* monoclinic K3Hf2N13 (C2/c, monoclinic): ML-DFT-r2SCAN optical dielectric constant 3.66
* CaF2 (111) (fluorite type)/Re (0001) interface: ML-r2SCAN+rVV10 (remark: this method failed a lab check) ideal work of separation (W_sep) 0.53 J m-2
* monoclinic Ba2Pt2Sb (C2/c, monoclinic), (001) facet: ML-DFT-r2SCAN NH3 adsorption energy (r2SCAN) -0.70 eV
* Sr2TiO4 (001) (K2NiF4 type)/Tl (0001) interface: ML-r2SCAN+rVV10 with HSE06 band edges n-type barrier height 0.93 eV
* ZrO2 (−111) (baddeleyite structure)/TiN (001) interface: ML-r2SCAN+rVV10 with HSE06 band edges n-type barrier height 0.95 eV
* CoAl(110) on SrHfO3(001) (orthorhombic perovskite structure): ML-r2SCAN+rVV10 with HSE06 band edges n-type barrier height 2.00 eV
* SrCaZr2O6 (Cmmm): ML-DFT-HSE06 optical dielectric constant 3.96
* amorphous As16S32Se52: ML-DFT-r2SCAN (remark: a learned potential made the glass) static k value 7.7